A machine-learned model estimated all of the following values to approximate the stated functional; they are not calculations or measurements. Some random noise has been added.

The ML-estimated r2SCAN functional places the dopant segregation energy (positive if the dopant prefers the semiconductor interior to every interface site) for interstitial vanadium in the interfacial region of Er (hcp)/SiGe(001) (remark: an idealized interface) at -1.54 eV.
Applied to the In(101)/orthorhombic perovskite-type YAlO3(100) interface with S at 0.55 monolayer coverage (remark: not checked against measurements), ML-estimated r2SCAN gives the relaxed film-substrate work of separation as about 0.9 J/m2.
This section concerns Y occupying one Ge site with the Li-on-Ge substitution as its nearest neighbour in Ge (remark: all defects neutral), whose pairwise binding energy in ML-estimated HSE06 is 2.82 eV.
Based on ML-estimated HSE06, the pair binding energy (energy of the isolated neutral defects minus that of the neutral pair) for SiGe, ordered as zinc blende (the real alloy is random) containing Br on the Ge sublattice and the N_Si substitutional defect as nearest neighbours is estimated at 2.57 eV.
The ML-estimated r2SCAN number for the segregation energy (negative when the best interface site is more stable than a site inside the semiconductor) of a single Ru interstitial placed at the V5Si3 (relaxed from COD 1539602)-on-SiGe(001) interface (remark: an idealized interface) is -2.70 eV.
With ML-estimated HSE06, the neutral binding energy (referenced to the two isolated neutral defects, positive if pairing is favoured) for one Be atom in place of a host Ga atom and one Al atom in an interstitial position side by side in zinc-blende GaAs is about 1.9 eV.
Question: For the complex formed when the Na interstitial joins a dopant-vacancy complex of composition MgV in germanium (remark: all defects neutral), what is the incremental interstitial binding energy in ML-estimated HSE06? Answer: 1.66 eV.
In this work, the neutral-pair binding energy (positive when the pair is more stable than its separate neutral parts) for a pair of adjacent defects in bulk 2H-WSe2 comprising a single W vacancy and the Ru_W substitutional defect at the ML-estimated HSE06 level is about 0.08 eV.
The ML-estimated r2SCAN interfacial segregation energy for one Ni atom in an interstitial position at the WB (relaxed from COD 9008954)/Si(001) interface (remark: an idealized interface) is -2.3 eV.
For reference, the ML-estimated r2SCAN segregation energy (best interface site versus semiconductor bulk, negative values favour pile-up) for a single Bi atom replacing Si sitting between the Ru (hcp) film and the Si(110) surface (remark: an idealized interface) is -1.8 eV.
The entry for the nearest-neighbour pair of a single O atom replacing Si and the Sc_Si substitutional defect in silicon records the ML-estimated HSE06 neutral-pair binding energy as about 3.3 eV.
The predicted association energy (energy released on pairing, with all species neutral) for an empty Al lattice site immediately neighbouring O on the As sublattice in zinc-blende AlAs, using ML-estimated HSE06, is about 2.9 eV.
If ML-estimated r2SCAN is used for a single Pt interstitial at the boundary between Si(001) and a film of Mo3Ga (remark: an idealized interface), the resulting dopant segregation energy (positive if the dopant prefers the semiconductor interior to every interface site) is -2.7 eV.
ML-estimated HSE06 | the Zn interstitial and one Ti atom in place of a host Si atom in adjacent positions in the silicon lattice | pair binding strength (energy by which the neutral pair lies below its separate neutral constituents) | 3.5 eV
